In place of calculations or measurements, all entries below give a machine-learned model's estimate of what the named method would yield. Some random noise has been added.

When the In(101)-on-TiSi(210) (FeB structure) interface carrying Mn at a coverage of 1/4 ML (remark: this method has passed no lab check, and failed one on pairs that react) is treated with ML-r2SCAN+rVV10, the work of separation (relaxed, with the impurity staying on whichever surface gives the lower energy) is about 1.7 J/m2.
The ML-r2SCAN value of the solute segregation energy (energy with the dopant at its preferred interface site less that with it in the semiconductor) for S at a site normally held by Ge placed at the Cr-on-Ge(001) interface (remark: an idealized interface) is -2.7 eV.
Density functional theory with ML-HSE06 puts the pairing energy (isolated neutral defects minus neutral pair, positive if bound) for the 1NN complex of the Re-on-Ge substitution with a single Al atom replacing Ge in SiGe, ordered as zinc blende (the real alloy is random) at 0.27 eV.
For the neutral-pair binding energy of As on the Ge sublattice paired with the Sc-on-Si substitution at nearest-neighbour distance in SiGe, ML-HSE06 yields 1.80 eV.
The value we adopt for the ML-HSE06 interstitial-to-cluster binding energy of the dopant-decorated vacancy Zn4V in Si with the Mo_i defect attached (remark: all defects neutral) is 2.4 eV.
Evaluating the work of adhesion (energy per area to part the interface into relaxed surfaces, leaving the impurity where the energy is lower) for a layer of CoAl(110) on a substrate of rock salt-type MgO(001) with O at 11.4 atoms per nm² sandwiched between them (remark: this method failed a lab check: a work of adhesion's change between two substrates) with ML-r2SCAN+rVV10 gives 1.7 J/m2.
If you need the segregation energy (best interface site versus semiconductor bulk, negative values favour pile-up) for a single W interstitial at the buried interface of TiGe2 (C54)-covered SiGe(001) (remark: an idealized interface), ML-r2SCAN gives -2.1 eV.
This section concerns the Li(110)/B-ended TiB2(0001) (aluminium diboride structure) interface after the addition of B at 0.89 monolayer coverage (remark: not checked against measurements), whose work of adhesion (energy per area to part the interface into relaxed surfaces, leaving the impurity where the energy is lower) in ML-r2SCAN is about 3.04 J/m².
This section concerns SiGe, ordered as zinc blende (the real alloy is random) containing Na substituting for Ge and Na at a site normally held by Si as nearest neighbours, whose neutral-state binding energy in ML-HSE06 is about 2.38 eV.
The ML-r2SCAN number for the interfacial work of separation of W(110)/TiN(110) (rock salt structure) with O at a coverage of 0.41 ML between film and substrate (remark: not checked against measurements) is about 1.23 J/m2.
Within ML-r2SCAN, the relaxed work of separation (cost per unit area of detaching the film, with the impurity on the more favourable face) for an interface holding a sheet density of 1.0e15 B atoms per cm² between Rh(001) and spinel-type MgGa2O4(001) (remark: not checked against measurements) comes to 1.1 J/m².
Note that the ML-HSE06 neutral-state binding energy for the first-neighbour pair formed by a single As atom replacing P and the Au-on-Ga substitution in zinc-blende GaP is 0.1 eV.
For a system consisting of the Li interstitial in the first coordination shell of Ag substituting for Ge in Ge, the ML-HSE06 neutral complex binding energy is 0.83 eV.
The ML-r2SCAN functional places the work of separation (relaxed, with the impurity staying on whichever surface gives the lower energy) for the Cu(001)/ScB2(10-11) (aluminium diboride structure) interface after the addition of a sheet density of 8.4e14 S atoms per cm² (remark: not checked against measurements) at 1.2 J/m2.
We consider Ga on the Si sublattice at the interface between Hf5Ge3 and Si(001) (remark: an idealized interface), for which the ML-r2SCAN segregation energy (final minus initial energy as the dopant leaves the semiconductor interior for the best interface site) is -0.9 eV.
System: interstitial S at the Cd/Si(001) interface (remark: an idealized interface); functional: ML-r2SCAN; interface segregation energy: about -2.5 eV.
According to ML-r2SCAN, the segregation energy per atom (most stable interface position minus a position inside the semiconductor) for an extra Cl atom between lattice sites placed at the amorphous Sc0.9Hf0.1O1.55-on-Si(001) interface (remark: an idealized interface; a learned potential made the glass) equals -6.7 eV.
The table lists the ML-HSE06 complex binding energy (sum of the two neutral formation energies minus that of the neutral pair) for a pair of adjacent defects in zinc-blende ZnTe comprising interstitial Nb and the Br_Te substitutional defect as 0.6 eV.
